Machine-learning estimates for real and hypothetical materials

[ML-r²SCAN] monoclinic C10H10ClNO3 (P2_1), at a temperature of 300 K: lattice thermal conductivity in 100 nm grains = 1.2 W/(m K)